Q: What does ML-r²SCAN+rVV10 give for a-Zr₁₆.₃B₁₂.₄Mg₁₀.₁O₆₁.₂ (remark: a learned potential made the glass)?
A: The density is 4.1 g/cm^3.

Task: estimate the ML-r²SCAN+rVV10 result for C₁₁Cs₁₀F₂O₂ (P1̄, triclinic).
Answer: G-modulus 8 GPa